# A fitted model's guesses for real and hypothetical materials (not simulated directly)

ML-DFT-r2SCAN run on Zr3NiCr (P2_1/m, No. 11) finished: product of resistivity and mean free path = 25.5 ×10⁻¹⁶ Ω m²
ML-DFT-r2SCAN run on Fe9Tb2Ge3 (C2/c, No. 15) finished: minimum plasma energy ħω_p = 2.13 eV
ML-r²SCAN+rVV10 run on C5H10N2O5 (P1, No. 1) finished: cohesion energy = 4.55 eV/atom
ML-DFT-r2SCAN run on Zn2Co3Fe (Cmmm, No. 65) finished: electrical resistivity times electron mean free path (ρ·λ) for transport along the best axis = 10.4 ×10⁻¹⁶ Ω m²
ML-DFT-r2SCAN run on Zn5GaSr2 (Cmcm, No. 63) finished: Q_LSP (−ε′/ε″) at 633 nm = 0.72
ML-DFT-HSE06 run on Pd2Tb2O7 (Fd-3m, No. 227) (remark: 4f levels left out) finished: predicted smallest direct band-gap energy E_g,dir = 2.91 eV
ML-DFT-r2SCAN run on SrZn(CO3)F2 (P63/m) finished: phonon contribution to the static permittivity = 8.9
ML-DFT-r2SCAN run on LiTiSe2 (R-3m) finished: minimum plasma energy ħω_p = 0.50 eV
ML-r²SCAN+rVV10 run on AlAg3P2 (P6_3/mmc, No. 194) finished: ρ_calc = 6.32 g/cm3
ML-DFT-r2SCAN run on Sn3Ga4InSr2 (P-4m2, No. 115) finished: spin-orbit-corrected formation energy per atom = -0.32 eV/atom
ML-DFT-r2SCAN run on Nb2Mg3O8 (C2/m, No. 12) finished: minimum lattice thermal conductivity κ_min = 1.55 W/(m·K)
ML-DFT-r2SCAN run on La2Fe3AuSn4 (P-4m2) finished: spin-orbit-corrected formation energy per atom = -0.33 eV/atom
ML-DFT-r2SCAN run on Pd3SrP (Cm, No. 8) finished: absorptive part of the interband relative permittivity at 3 eV = 10.6
ML-DFT-r2SCAN run on Bi5Cu15Ti3K2 (Cmcm, No. 63) finished: cohesion energy = 3.53 eV/atom
ML-DFT-PBEsol run on ErCoN (P42/mmc) (remark: 4f moments left out) finished: net magnetic moment μ = 0.001 Bohr magnetons per atom
ML-DFT-r2SCAN run on Zn17In2 (R-3m) finished: shear wave velocity = 1.64 km/s